ML-r2SCAN predicts that crystalline NbN on amorphous Al2O3 (remark: a learned potential made the glass; this method failed a lab check) has an effective gate work function φ_m,eff of 3.42 eV. ML-r2SCAN gives a film of largely disordered LaNb on amorphous HfO2, with 2 interfacial O atoms per nm² (remark: a learned potential made the glass; this method failed a lab check) an effective gate work function φ_m,eff of 3.32 eV. ML-r2SCAN predicts that Sr3Cd on amorphous Al2O3 (remark: a learned potential made the glass; this method failed a lab check) has an effective gate work function φ_m,eff of 3.25 eV. ML-r2SCAN predicts that a film of Ni3Pb on amorphous HfO2 (remark: a learned potential made the glass; this method failed a lab check) has an effective gate work function φ_m,eff of 4.16 eV. ML-r2SCAN gives a film of crystalline W3TiC4 on amorphous HfSiO4, with 4.5 interfacial O atoms per nm² (remark: a learned potential made the glass; this method failed a lab check) an effective gate work function φ_m,eff of 4.42 eV. ML-r2SCAN gives largely disordered Zn on amorphous Al2O3 with 7 O/nm² between them (remark: a learned potential made the glass; this method failed a lab check) an effective gate work function φ_m,eff of 4.69 eV. ML-r2SCAN predicts that crystalline Ta3MoN4 on amorphous HfSiO4 with 7 O/nm² between them (remark: a learned potential made the glass; this method failed a lab check) has an effective gate work function φ_m,eff of 5.70 eV. ML-r2SCAN predicts that a film of W3Ni on amorphous Al2O3 (remark: a learned potential made the glass; this method failed a lab check) has an effective gate work function φ_m,eff of 4.14 eV. ML-r2SCAN gives a film of Zr3Mo on amorphous SiO2 (remark: a learned potential made the glass; this method failed a lab check) an effective gate work function φ_m,eff of 3.61 eV. ML-r2SCAN predicts that a film of crystalline Pd3Mo on amorphous HfO2 (remark: a learned potential made the glass; this method failed a lab check) has an effective gate work function φ_m,eff of 4.60 eV. ML-r2SCAN gives a film of Ti3Pd on amorphous ZrO2, with 7 interfacial O atoms per nm² (remark: a learned potential made the glass; this method failed a lab check) an effective gate work function φ_m,eff of 3.68 eV. ML-r2SCAN predicts that a film of Re on amorphous SiO2 (remark: a learned potential made the glass; this method failed a lab check) has an effective gate work function φ_m,eff of 4.29 eV.